These calculated values have been blurred a little, so none is exact

Within approximate HSE06, the nearest-neighbour pair of Zn at a site normally held by Ga and a single Sc atom replacing Ga in wurtzite GaN is found to have a binding energy for all-neutral constituents of 0.29 eV.
Interstitial C beside substitutional P on the Si sublattice in 4H-SiC was studied in approximate HSE06, where its binding energy with the Fermi level at the conduction band's bottom equals 1.96 eV.
Within approximate HSE06, the F_O-F_O pair in hafnon (HfSiO4) (remark: F_O–F_O(0) has rearranged away from the named sites; the host may rearrange around F_O–F_O(0); the host may rearrange around F_O(-1)) is found to have a fixed-charge binding energy (q = 0) of 0.98 eV.
Ge on Ga's site next to Si on Ga's site in monoclinic Ga2O3 was studied in approximate HSE06, where its E_B (neutral) equals -0.09 eV.
Within approximate HSE06, the first-neighbour pair formed by As substituting for Ge and substitutional B on the Ge site in α-Ge is found to have a neutral binding energy of 0.74 eV.
Within approximate HSE06, Al on Si's site next to As on Si's site in alpha-quartz SiO2 in P3221 is found to have an energy released by the reaction Al_Si(-1) + As_Si(-1) → Al_Si–As_Si(-2) of -1.19 eV.
The Hf-on-La substitution directly beside Sr at a site normally held by La in hexagonal La2O3 in P-3m1 was studied in approximate HSE06, where its binding energy associated with Hf_La(+1) + Sr_La(0) → Hf_La–Sr_La(+1) equals 0.47 eV.
Within approximate HSE06, a vacant oxygen site beside aluminum at an yttrium site in cubic Y2O3 is found to have a complex binding energy for total charge +1 of 0.76 eV.
Within approximate HSE06, a nearest-neighbor pair of N on the S site and N on the S site in bulk 2H-WS2 is found to have a binding energy for N_S(0) + N_S(0) → N_S–N_S(0) of -0.13 eV.
Within approximate HSE06, the Nb_Hf-O_i complex in monoclinic HfO2 is found to have a defect-pair binding energy for Nb_Hf(0) + O_i(-2) → Nb_Hf–O_i(-2) of 0.62 eV.
Ca at a Zr site beside C in place of one O atom in monoclinic ZrO2 was studied in approximate HSE06, where its binding energy (positive if they attract) (Fermi level at mid-gap) equals 2.77 eV.
The nearest-neighbour configuration of a single Ti atom replacing Al and Be occupying one Al site in wurtzite AlN in P63mc was studied in approximate HSE06, where its binding energy (positive if they attract) (between neutral defects) equals 3.08 eV.
Within approximate HSE06, the 1NN complex of As at a site normally held by Si with P occupying one Ge site in zinc-blende SiGe (an ordered alloy) (remark: As_Si–P_Ge can rearrange into a lower defect) is found to have a binding energy (positive if they attract) (As_Si(+1) + P_Ge(+1) + 2 e⁻ → As_Si–P_Ge(0)) of 0.44 eV.
Within approximate HSE06, Bi substituting for Si next to a Ni interstitial in Si-I is found to have a E_B (neutral) of -0.63 eV.
Gallium replacing an indium atom beside substitutional carbon on the oxygen sublattice in bixbyite In2O3 was studied in approximate HSE06 (remark: C_O–Ga_In(+6) may not be converged; C_O(+6) may not be converged), where its binding energy (positive if they attract) (C_O(+6) + Ga_In(0) → C_O–Ga_In(+6)) equals 1.89 eV.
Ga in place of one Sn atom paired with a Ga atom occupying a Sn site in rutile SnO2 was studied in approximate HSE06, where its binding energy (positive if they attract) (Ga_Sn(0) + Ga_Sn(0) → Ga_Sn–Ga_Sn(0)) equals 0.45 eV.
A tungsten atom occupying an indium site beside lithium at a zinc site in InGaZnO4 in P2/m (an ordered alloy) was studied in approximate HSE06, where its binding energy (positive if they attract) (Li_Zn(-1) + W_In(+2) → Li_Zn–W_In(+1)) equals 0.45 eV.
A vacancy of O next to a vacancy of O in alpha-quartz GeO2 in P3121 was studied in approximate HSE06, where its binding energy for E_F pinned at the conduction band's bottom equals 0.2 eV.
Within approximate HSE06, a nearest-neighbor pair of O replacing an As atom and B substituting for Ga in zinc-blende GaAs in F-43m is found to have a reaction energy gain for B_Ga(0) + O_As(+1) → B_Ga–O_As(+1) of 0.37 eV.
Within approximate HSE06, B occupying one Mg site and N substituting for O on neighbouring sites in rock-salt MgO is found to have a neutral-state association energy of 5.39 eV.
The Mo monovacancy adjacent to Se substituting for S in bulk 2H-MoS2 was studied in approximate HSE06, where its energy gain upon Se_S(0) + v_Mo(-2) → Se_S–v_Mo(-2) equals 0.09 eV.
A complex of Si substituting for Hf and one W atom in place of a host Hf atom at nearest-neighbour separation in HfZrO4 in Pc (an ordered alloy) was studied in approximate HSE06, where its fixed-charge binding energy for Si_Hf(0) + W_Hf(-1) → Si_Hf–W_Hf(-1) equals 0.3 eV.
The nearest-neighbour pair of Ag on the Zn sublattice and a single Cl atom replacing S in zinc-blende ZnS in F-43m was studied in approximate HSE06, where its charge-conserving binding energy for Ag_Zn(-1) + Cl_S(+1) → Ag_Zn–Cl_S(0) equals 0.65 eV.
Within approximate HSE06, a nearest-neighbor pair of an aluminum vacancy and substitutional hafnium on the aluminum sublattice in rhombohedral perovskite LaAlO3 (remark: the host may rearrange around Hf_Al–v_Al(+2); the host may rearrange around v_Al(+2); a lower state of v_Al(+2) may be missing) is found to have a binding energy (positive if they attract) (Fermi level at the valence band's top) of -0.96 eV.